Neural-network predictions for materials that may not exist (not first-principles results):

When Ir(111)/ZrO2-terminated BaZrO₃(001) (cubic perovskite structure) is calculated with ML-r2SCAN+rVV10 with HSE06 band edges, the Schottky barrier Φ_n is 2.3 eV.
When Mg(0001)/LaOBr(001) (matlockite structure) is calculated with ML-r2SCAN+rVV10 with HSE06 band edges, the Schottky barrier Φ_n is 1.2 eV.
We ran ML-r2SCAN+rVV10 with HSE06 band edges on Ir(001) on MgGa2O4(001) (spinel structure) and found that its Schottky barrier Φ_n is 2.0 eV.
We ran ML-r2SCAN+rVV10 with HSE06 band edges on Bi(0001) on YF3(001) (β-YF3 structure) and found that its Schottky barrier Φ_n is 4.4 eV.
When Co(0001)/NaTaO₃(120) (orthorhombic perovskite structure) is calculated with ML-r2SCAN+rVV10 with HSE06 band edges, the Schottky barrier Φ_n is 0.3 eV.
When Hf(0001)/SrO(001) (rock salt structure) is calculated with ML-r2SCAN+rVV10 with HSE06 band edges, the Schottky barrier Φ_n is 0.6 eV.
We ran ML-r2SCAN+rVV10 with HSE06 band edges on Sr(001)/Li₂O(111) (antifluorite structure) and found that its Schottky barrier Φ_n is 3.3 eV.
When Ru(0001) on Ca-ended CaTiO3(010) (orthorhombic perovskite structure) is calculated with ML-r2SCAN+rVV10 with HSE06 band edges, the Schottky barrier Φ_n is 1.1 eV.
When Au(111)/YVO₄(100) (zircon structure) is calculated with ML-r2SCAN+rVV10 with HSE06 band edges, the Schottky barrier Φ_n is 0.7 eV.
When Rh(001)/Ca-terminated CaZrO₃(010) (orthorhombic perovskite structure) is calculated with ML-r2SCAN+rVV10 with HSE06 band edges, the Schottky barrier Φ_n is 2.3 eV.
When Zn(0001)/Li₃PO₄(010) (lithiophosphate structure) is calculated with ML-r2SCAN+rVV10 with HSE06 band edges, the Schottky barrier Φ_n is 4.3 eV.
When Sb(0001)/Li₃PO₄(110) (lithiophosphate structure) is calculated with ML-r2SCAN+rVV10 with HSE06 band edges, the Schottky barrier Φ_n is 5.3 eV.
We ran ML-r2SCAN+rVV10 with HSE06 band edges on Cu₃Au(111)/WO₃(1̄01) (monoclinic tungsten trioxide structure) and found that its Schottky barrier Φ_n is 0.0 eV.
We ran ML-r2SCAN+rVV10 with HSE06 band edges on V(110)/CuAlO₂(011̄2) (delafossite structure) and found that its Schottky barrier Φ_n is 1.7 eV.
When Ta(110)/CaWO₄(001) (scheelite structure) is calculated with ML-r2SCAN+rVV10 with HSE06 band edges, the Schottky barrier Φ_n is 1.2 eV.
We ran ML-r2SCAN+rVV10 with HSE06 band edges on AgMg(110) on CaZrO3(001) (orthorhombic perovskite structure) and found that its Schottky barrier Φ_n is 1.3 eV.